{"compound": "Ni2HgGeS4", "space_group": "I-42m", "system": "Ni migration by the vacancy mechanism, charge: 1, path: the easiest", "method": "ML-r2SCAN on a learned potential's paths", "diffusion energy barrier [eV]": 1.01}